# Output of a DFT surrogate (not calculations)

At the ML-DFT-r2SCAN level, SnBiF₇ in P2₁/c, #14 (remark: without LO-TO splitting) shows a highest zone-center phonon frequency of 612 cm-1.

According to ML-r2SCAN+U on a learned potential's paths, oxygen interstitial migration in MnMg₂O₄ in I4₁/amd, #141 (ion charge: -2, path: the easiest) has a migration barrier of 0.60 eV.